Estimates for ideal, clean interfaces

We ran surrogate r²SCAN+rVV10 on the PrB6(111)/Au(111) interface and found that its work of separation is 1.9 J/m^2.
We ran surrogate r²SCAN+rVV10 on the WC(11-20)/Sn(110) interface and found that its work of separation is 2.7 J/m^2.
We ran surrogate r²SCAN+rVV10 on I4/mmm NbGa3(112) on Fm-3m SrTe(100) (remark: this method failed a lab check: work of separation) and found that its work of separation is 0.8 J/m^2.
When the Pt3Te4(0001)/TeO2(110) interface is calculated with surrogate r²SCAN+rVV10 (remark: this method failed a lab check: work of separation), the work of separation is 0.2 J/m^2.
When the PdTe(10-10)/hexagonal NbN(10-10) interface is calculated with surrogate r²SCAN+rVV10, the work of separation is 0.5 J/m^2.
We ran surrogate r²SCAN+rVV10 on the YSi(010)/CoSi2(110) interface and found that its work of separation is 2.5 J/m^2.
When the SrF2(110)/cubic CsPbBr3(110) interface is calculated with surrogate r²SCAN+rVV10, the work of separation is 0.4 J/m^2.
We ran surrogate r²SCAN+rVV10 on the Ag3Sn(100)/TiSe2(0001) interface and found that its work of separation is 0.8 J/m^2.
When the MoSi2(001)/AlP(111)B interface is calculated with surrogate r²SCAN+rVV10 (remark: this method failed a lab check: work of separation), the work of separation is 1.5 J/m^2.
When the Ba2ZrO4(001)/LuVO4(110) interface is calculated with surrogate r²SCAN+rVV10, the work of separation is 0.6 J/m^2.
We ran surrogate r²SCAN+rVV10 on Pm-3m LaPb3(110) on Cmc21 Zn2PN3(100) (remark: this method failed a lab check: work of separation) and found that its work of separation is 1.1 J/m^2.
When the Ta4AlC3(0001)/Ba3Nb2O8(01-15) interface is calculated with surrogate r²SCAN+rVV10 (remark: this method failed a lab check: work of separation), the work of separation is 1.6 J/m^2.
When Fm-3m Ag(110) on I-43d Cu15Si4(110) is calculated with surrogate r²SCAN+rVV10, the work of separation is 2.4 J/m^2.
We ran surrogate r²SCAN+rVV10 on the Rh(110)/Sr2Nb2O7(010) interface (remark: this method failed a lab check: work of separation) and found that its work of separation is 1 J/m^2.
When the CoAl(110)/Mg2Ge(110) interface is calculated with surrogate r²SCAN+rVV10 (remark: this method failed a lab check: work of separation), the work of separation is 2.1 J/m^2.
When P6/mmm TaB2(10-11) on Pmmn CuTe(001) is calculated with surrogate r²SCAN+rVV10, the work of separation is 0.6 J/m^2.
When the Mo(110)–Mg-terminated MgB2(0001) (aluminium diboride structure) interface is calculated with surrogate r²SCAN+rVV10 (remark: this method has passed no lab check, and failed one on pairs that react), the work of separation is 3.1 J/m^2.
When the cubic PbTiO3(100)/Th2N2Te(102) interface is calculated with surrogate r²SCAN+rVV10, the work of separation is 2 J/m^2.
When Al(001) on Ta3N5(110) (pseudobrookite structure) is calculated with surrogate r²SCAN+rVV10 (remark: this method failed its lab check), the work of separation is 1.4 J/m^2.
We ran surrogate r²SCAN+rVV10 on the PtAl(110)/Os(10-11) interface and found that its work of separation is 4.2 J/m^2.
When the TbMg(100)/LaCuO3(01-12) interface is calculated with surrogate r²SCAN+rVV10, the work of separation is 7.3 J/m^2.
We ran surrogate r²SCAN+rVV10 on the Ru5Si3(100)/V(110) interface and found that its work of separation is 5.6 J/m^2.
When the Bi2Ir2O7(100)/KCl(100) interface is calculated with surrogate r²SCAN+rVV10 (remark: this method failed a lab check: work of separation), the work of separation is 0.3 J/m^2.
We ran surrogate r²SCAN+rVV10 on the LaMg3(110)/Zr2Se(110) interface and found that its work of separation is 2 J/m^2.